Machine-learning estimates, not calculations

Within ML-estimated HSE06, one Si atom in place of a host In atom directly beside Sb on the Ga sublattice in CuAu-I ordered InGaAs2 (P-4m2) (an ordered alloy) is found to have a binding energy (positive if they attract) (Fermi level at the conduction band's bottom) of -0.37 eV.
Within surrogate HSE06, Si on Al's site next to Sr on Al's site in θ-Al2O3 is found to have a stabilization energy of the pair in Si_Al(+1) + Sr_Al(+1) → Si_Al–Sr_Al(+2) of -0.06 eV.
Within ML-predicted HSE06, the nearest-neighbour pair of the Ca_Mg substitutional defect and substitutional Be on the Mg site in rock-salt MgO is found to have a binding energy associated with Be_Mg(+1) + Ca_Mg(0) → Be_Mg–Ca_Mg(+1) of 0.4 eV.
Within ML-estimated HSE06, the In_Hf-Zr_Si pair in hafnon, HfSiO4 (remark: shallow levels aren't counted) is found to have a transition level above valence band (0/-1) of 0.68 eV.
Within ML-estimated r2SCAN, the interstitial Sb atom with charge +3 in bulk 2H-MoS2 is found to have a migration barrier of 1.4 eV.
Within ML-estimated HSE06, the Mn interstitial next to one F atom in place of a host O atom in β-Ga2O3 is found to have a pair binding energy (F_O(+1) + Mn_i(+1) → F_O–Mn_i(+2)) of -0.37 eV.
The Sn_Ti-H_i pair in anatase TiO2 was studied in estimated HSE06, where its neutral complex dissociation energy equals 0.01 eV.
Within ML-HSE06, a complex of In on the Zn sublattice and interstitial Cl at nearest-neighbour separation in zinc-blende ZnS (remark: shallow levels aren't counted) is found to have a CBM-referenced depth of ε(+2/+1) of 2.82 eV.
Within estimated HSE06, the Cu_i-N_i complex in bixbyite In2O3 (Ia-3) is found to have a complex binding energy with E_F at the host's own trapped hole's level of -1.56 eV.
Ca replacing a Si atom next to substitutional In on the Si sublattice in beta-Si3N4 was studied in ML-estimated HSE06, where its complex binding energy for total charge 0 equals 0.81 eV.
The nearest-neighbour pair of the Si_Be substitutional defect and Cl occupying one O site in wurtzite BeO (P63mc) was studied in estimated HSE06, where its stabilization energy of the pair in Cl_O(+1) + Si_Be(0) → Cl_O–Si_Be(+1) equals 0.9 eV.
Within ML-predicted HSE06, the nearest-neighbour configuration of a single F interstitial and the Al-on-Sr substitution in tetragonal SrTiO3 (I4/mcm) (remark: shallow levels aren't counted) is found to have a location of ε(+1/0) above the valence band edge of 0.71 eV.
Within estimated r2SCAN, S hopping via vacancies in Si2N2O (Cmc21) (orthorhombic, on N's site, paired with a vacancy of N, charge -2) is found to have a migration barrier of 4.72 eV.
Within estimated HSE06, Be on Hf's site next to a vacancy of Hf in o-HfO2 (Pca21) is found to have a binding energy (positive if they attract) (Be_Hf(-2) + v_Hf(-4) → Be_Hf–v_Hf(-6)) of -0.66 eV.
Within ML-HSE06, substitutional Be on the Si sublattice next to an extra, interstitial Li atom in silicon is found to have a E_B (neutral) of 2.13 eV.
Substitutional C on the O site immediately neighbouring one Mn atom in place of a host Ge atom in alpha-quartz GeO2 (P3121) was studied in surrogate HSE06, where its binding energy associated with C_O(-1) + Mn_Ge(-1) → C_O–Mn_Ge(-2) equals -0.05 eV.
Within ML-predicted HSE06, interstitial H next to interstitial K in zinc-blende SiGe (F-43m) (an ordered alloy) (remark: shallow levels aren't counted) is found to have a location of ε(+2/0) above the valence band edge of 0.08 eV.
Sr in place of one Al atom next to a Co_i interstitial in 2H-AlN was studied in ML-HSE06 (remark: shallow levels aren't counted), where its transition level above valence band (-1/-2) equals 5.59 eV.
The first-neighbour pair formed by the V_Hf defect and Al at a site normally held by Hf in Hf0.5Zr0.5O2 in hafnia's polar orthorhombic form, with Hf and Zr in alternate (001) planes was studied in surrogate HSE06, where its binding energy associated with Al_Hf(-1) + v_Hf(-4) → Al_Hf–v_Hf(-5) equals 0.07 eV.
Within ML-predicted HSE06, a complex of N at an O site and Zn on the Y site in bixbyite Y2O3 is found to have a binding energy of the complex formed via N_O(-1) + Zn_Y(-1) → N_O–Zn_Y(-2) of 0.06 eV.
Within ML-predicted HSE06, interstitial H next to interstitial Na in zinc-blende InP (F-43m) is found to have a binding energy of the complex formed via H_i(-1) + Na_i(+1) → H_i–Na_i(0) of 0.7 eV.
Within ML-predicted HSE06, one N atom in place of a host O atom with substitutional C on the O site as its nearest neighbour in rhombohedral LaAlO3 (remark: shallow levels aren't counted) is found to have a location of ε(+3/+1) above the valence band edge of 2.82 eV.
Migration of interstitial Ar in AlAs (F-43m) (zinc-blende, charge 0) was studied in estimated r2SCAN, where its energy barrier for diffusion (excluding formation) equals 1.13 eV.
Within ML-estimated HSE06, a nearest-neighbor pair of Sr on the Si site and a Sb atom occupying a Si site in α-quartz SiO2 (P3221) is found to have a binding energy for all-neutral constituents of 3.98 eV.